{"compound": "InSc5N5(101) surface", "space_group": "P4/mmm", "method": "an ML model of the study of adsorption in HSE06+D4 (starting from r2SCAN's structures)", "adsorption energy of F by HSE06+D4 [eV]": -2.1}
{"compound": "Cu5Sc5Te4AsS5", "space_group": "Pm", "method": "ML-HSE06", "predicted band gap [eV]": 0.0}
{"compound": "V4Co2Si3Bi3Ru3", "space_group": "P4/nmm", "system": "(101) surface", "method": "ML-r2SCAN", "work function [eV]": 4.3}
{"compound": "TiN/c-BN(110)", "method": "ML-r2SCAN", "interface energy [J/m²]": 3.8}
{"compound": "Ba2SbAsO7", "space_group": "P-1", "method": "ML-r2SCAN", "remark": "without LO-TO splitting", "highest zone-center phonon frequency [cm-1]": 848}
{"compound": "Ni12Mn", "space_group": "Im-3", "system": "migration of the Ni interstitial, path: the easiest", "method": "ML-r2SCAN on a learned potential's paths", "migration barrier [eV]": 0.3}
{"compound": "TiBeAs2(110) surface", "space_group": "I-42d", "method": "an ML model of the study of adsorption in HSE06 (starting from r2SCAN's structures)", "adsorption energy of S by HSE06 [eV]": -0.9}
{"compound": "Bi3Co/a-SiO2 interface", "method": "ML-r2SCAN", "remark": "a learned potential made the glass", "unrelaxed work of separation [J/m²]": 0.0}
{"compound": "YMgInTe3", "space_group": "Cmcm", "system": "(011) surface, from the bulk band edges", "method": "ML-HSE06", "ionization energy [eV]": 4.9}
{"compound": "ordered Mg0.5Zn0.5S(001) surface", "space_group": "Cm", "system": "from the bulk band edges", "method": "ML-HSE06", "ionization energy [eV]": 7.1}
{"compound": "CuBe2InS4", "space_group": "I-4", "system": "(105) surface", "method": "ML-r2SCAN+rVV10", "surface energy [J/m2]": 0.9}
{"compound": "BiPb on amorphous ZrO2", "method": "ML-r2SCAN", "remark": "a learned potential made the glass", "unrelaxed work of separation [J/m²]": 0.2}